This document contains no calculations or measurements, only machine-learned estimates of what each named method would give. Some random noise has been added.

For the relaxed separation work (lower of the values for leaving the impurity on the film or on the substrate) of In(101) in contact with SiO2(101) (α-cristobalite structure) across an interface containing 2.4 atoms of N per square nanometre (remark: this method failed a lab check: a work of adhesion's change between two substrates), ML-predicted r2SCAN+rVV10 yields about 0.29 J/m2.
Note that the ML-predicted r2SCAN+rVV10 interfacial work of separation for Mo(110) on quartz-type SiO2(0001) with an amount of Ti equivalent to 1/4 ML between them (remark: this method failed a lab check: a work of adhesion's change between two substrates) is 0.6 J/m².
Within the ML-predicted r2SCAN+rVV10 approximation, the relaxed work of adhesion for the Os(0001)/δ-MoN-type MoN(10-10) stack with 12.4 atoms/nm² of B between the layers (remark: this method has passed no lab check, and failed one on pairs that react) takes the value 3.7 J/m².
The ML-predicted r2SCAN value of the relaxed work of separation for the Au(111)/O-ended delafossite-type PtCoO2(0001) junction incorporating an amount of F equivalent to 0.14 ML (remark: not checked against measurements) is about 0.2 J/m².
Evaluating the work of separation after relaxation for an overlayer of Ga(010) on MgF2(110) (rutile structure) with 9.3 Al atoms per square nanometre at the buried interface (remark: not checked against measurements) with ML-predicted r2SCAN gives 0.4 J/m2.
